Note: every value here is a machine-learned estimate of the named method's result; none was calculated or measured. Some random noise has been added.

The surrogate hybrid DFT (HSE06) result for the binding energy (neutral pair from neutral constituents, positive means attraction) of substitutional Sc neighboring a Fe interstitial in diamond cubic Si is 1.8 eV.
In the surrogate hybrid DFT (HSE06) description of the (H(i)–C(i)) defect complex in cubic scandium sesquioxide, the complex binding energy (> 0 is attractive) for neutral defects is 3.4 eV.
For the W–vacancy complex (W_Zn–V_Se) in ZnSe, the binding energy E_b (neutral pair from neutral constituents, positive means attraction) at the surrogate hybrid DFT (HSE06) level of theory is about 1.2 eV.
Question: For the rhenium–chromium complex (Re<sub>Sc</sub>–Cr<sub>i</sub>) in cubic scandium oxide (Ia-3, cubic), what is the binding energy (positive if they attract) (between neutral defects) in surrogate hybrid DFT (HSE06)? Answer: about 1.58 eV.
The separation energy per unit area (after relaxation, impurity kept on the side that minimizes the energy) for an overlayer of Pb (001) on Pd$_{2}$Si (10-11) with 11.7 N atoms per square nanometre at the buried interface (remark: not checked against measurements), according to surrogate DFT (r2SCAN), is 0.0 J m-2.
Evaluating the energy of segregation (dopant at the optimal interface site minus dopant in the semiconductor) for substitutional Se at the plane of contact between Mg (hcp) and Si (110) (remark: an idealized interface) with surrogate DFT (r2SCAN) gives -2.4 eV.
In this work, the binding energy (positive if they attract) (between neutral defects) for P on O's site next to interstitial Mn in HfO2 (Pca21) at the surrogate hybrid DFT (HSE06) level is 4.1 eV.
The pair binding energy (neutral pair from neutral constituents, > 0 is attractive) that surrogate hybrid DFT (HSE06) assigns to a defect pair of a vacancy on the Ge sublattice and Cd substituting for Ge (V_Ge–Cd_Ge) in zinc-blende GeSi (compositionally ordered alloy) is 2.2 eV.
